# Machine-learning estimates (not simulated directly)

ML-DFT (r2SCAN) run on BiGaO₂(CO₃) (Pbcm, no. 57), temperature: 300 finished: average LTC at 300 K excluding isotope scattering, from r2SCAN Boltzmann transport calculations = 2.54 W m-1 K-1
ML-r2SCAN+rVV10 with HSE06 band edges run on I41/a CaZnF4(112) on P42/mnm SnO2(101) finished: valence band offset (film relative to the substrate) = -1.92 eV
ML-DFT (r2SCAN) run on Cs₅Hg₄As₂Te₂I₃ (P4/mmm, no. 123) finished: estimated band gap = 1.29 eV
ML-r2SCAN+rVV10 run on Na₃NpS₄ (P2/c, no. 13) (remark: without LO-TO splitting) finished: top zone-centre optical mode = 330 1/cm
ML-DFT (r2SCAN) run on HfOs6Ge6 (P6/mmm) finished: direction-averaged coefficient of linear thermal expansion (CLTE) at 300 K = 7.7 10⁻⁶/K
ML-r2SCAN+rVV10 run on hexagonal C(0001)/Rb₂O(110) (remark: this method failed a lab check) finished: ideal work of separation = 0.40 J/m²
ML-DFT (r2SCAN) run on Tl₂GaTe₂Cl(116) slab (I4̄m2, no. 119) finished: E_surf = 0.19 J/m²
ML-r2SCAN+rVV10 run on Mo(110) on SrO(110) (rock salt structure) (remark: this method failed a lab check) finished: ideal work of separation = 1.67 J/m²